Approximate values: calculated results with some random noise added.

Approximate r2SCAN meta-GGA puts the barrier to long-range migration in three dimensions for migration of the Ge_B–V_B pair in zincblende BAs (q=-2) at 3.36 eV.
The entry for migration of the Cl_O–V_O pair in β-Ga₂O₃ (q=+3) (remark: The guest and the vacancy have formal charges of one sign, so they may repel, and be kept together only by the definition) records the approximate HSE06 hybrid DFT barrier to migration in the [0 1 0] direction as 1.9 eV.
Based on approximate r2SCAN meta-GGA, the migration energy in the (1 0 0) plane for Au migration by the interstitial mechanism in ZrO2 (P21/c, monoclinic, charge -1) (remark: The r2SCAN search in 96 sites also met a path whose top is at only about 1.3 eV) is estimated at about 2.6 eV.
The approximate HSE06 hybrid DFT data give the barrier to long-range migration in three dimensions for S migration by the interstitial mechanism in Si (Fd-3m, diamond-cubic, charge 0) as 1.85 eV.
When migration of the Ga_Cu–V_Cu pair in fcc Cu is treated with approximate r2SCAN meta-GGA, the barrier to long-range migration in three dimensions is 0.7 eV.
Question: For Zn hopping between interstitial positions in rhombohedral LiTaO₃ (q=+2), what is the migration energy in the (0 0 1) plane in approximate r2SCAN meta-GGA? Answer: 2.5 eV.
Estimated barrier to long-range migration in three dimensions for migration of the Mo_Ti–V_Ti pair in rocksalt TiN (remark: The test that the top is a first-order saddle didn't settle) (approximate r2SCAN meta-GGA): about 4.7 eV.
We report the approximate HSE06 hybrid DFT barrier to long-range migration in three dimensions for C hopping between interstitial positions in zincblende ZnSe (q=0, unpaired electrons: 2) (remark: If the spin changes on the way, to 0 unpaired electrons, the barrier in r2SCAN could be as low as 0.99 eV; If the spin changes on the way, to 0 unpaired electrons, the barrier in HSE06 could be as low as 0.88 eV; In r2SCAN, in the smaller cell, this record's own spin lies at only 0.86 eV at the highest saddle of the path with 0 unpaired electrons) as about 1.13 eV.
If you need the barrier to long-range migration in three dimensions for migration of the In_B–V_B pair in zincblende BAs (q=-3) (remark: The r2SCAN search in 216 sites also met a path whose top is at only about 3.4 eV), approximate HSE06 hybrid DFT gives about 3.60 eV.
Applied to migration of the Mn_Cu–V_Cu pair in fcc Cu, approximate r2SCAN meta-GGA gives the barrier to long-range migration in three dimensions as about 1.18 eV.
The barrier to long-range migration in three dimensions obtained with approximate r2SCAN meta-GGA for Sb migration by the interstitial mechanism in LaAlO3 (R-3c, rhombohedral, charge +3) is about 1.8 eV.
With the approximate r2SCAN meta-GGA functional, the barrier to long-range migration in three dimensions for Ni hopping between interstitial positions in zincblende ZnTe (q=+1, unpaired electrons: 1) (remark: By the program's test, r2SCAN's top is a crossing of two electronic states, and not a smooth saddle) works out to 0.30 eV.
Evaluating the barrier to migration in the [0 0 1] direction for migration of the Sc_Hf–V_Hf pair in monoclinic HfO₂ (q=-5) (remark: The guest and the vacancy have formal charges of one sign, so they may repel, and be kept together only by the definition) with approximate HSE06 hybrid DFT gives 2.48 eV.
Density functional theory with approximate HSE06 hybrid DFT puts the barrier to long-range migration in three dimensions for Pt hopping between interstitial positions in zincblende ZnTe (q=0) at 1.02 eV.
